Surrogate-model predictions

[ML-estimated hybrid DFT (HSE06)] alpha-beryllium oxide, vacancy on the O sublattice adjacent to P replacing O (remark: shallow levels aren't counted): transition level above valence band (+3/+2) = 1.46 eV
[ML-hybrid DFT (HSE06)] zinc-blende silicon carbide, Sc replacing C adjacent to B replacing C: binding energy (positive if they attract) (B_C(-1) + Sc_C(0) → B_C–Sc_C(-1)) = 0.54 eV
[estimated hybrid DFT (HSE06)] InGaZnO4 (IGZO) (space group P2/m), Sn replacing In adjacent to Ca replacing In, ordered arrangement of the alloy atoms: binding energy (positive if they attract) (Ca_In(-1) + Sn_In(+1) → Ca_In–Sn_In(0)) = 0.4 eV
[ML-hybrid DFT (HSE06)] α-quartz SiO2 (space group P3221), Ba on Si's site next to interstitial K (remark: shallow levels aren't counted): transition level above valence band (0/-1) = 2.5 eV
[surrogate DFT (r2SCAN)] zinc-blende boron arsenide, migration of the Ta interstitial, q=+2: migration barrier = 2.8 eV
[ML-estimated hybrid DFT (HSE06)] wurtzite gallium nitride, Cu in an interstitial position adjacent to C replacing Ga (remark: shallow levels aren't counted): transition level below conduction band (+3/+2) = 2.98 eV
[ML-predicted hybrid DFT (HSE06)] zinc-blende gallium arsenide (space group F-43m), S replacing As adjacent to Hf replacing Ga: binding energy (positive if they attract) (Hf_Ga(+1) + S_As(+1) + 2 e⁻ → Hf_Ga–S_As(0)) = 0.3 eV
[surrogate DFT (r2SCAN)] zinc-blende ZnTe, migration of the Co interstitial, q=0: migration barrier = 0.34 eV
[ML-hybrid DFT (HSE06)] argutite (germanium dioxide), K in an interstitial position adjacent to Si replacing Ge: binding energy (positive if they attract) (between neutral defects) = 0.13 eV
[estimated hybrid DFT (HSE06)] HfZrO4 (HZO) (space group Pc), interstitial O adjacent to Li in an interstitial position, ordered arrangement of the alloy atoms (remark: shallow levels aren't counted): transition level above valence band (+1/-1) = 2.04 eV
[ML-hybrid DFT (HSE06)] beta-gallium oxide (space group C2/m), Si replacing Ga adjacent to Ca replacing Ga: binding energy (positive if they attract) (Fermi level at the host's own trapped hole's level) = 0.12 eV
[ML-hybrid DFT (HSE06)] corundum (alumina), Mn in an interstitial position adjacent to Se replacing O: binding energy (positive if they attract) (Se_O(+1) + Mn_i(+2) → Se_O–Mn_i(+3)) = 0.4 eV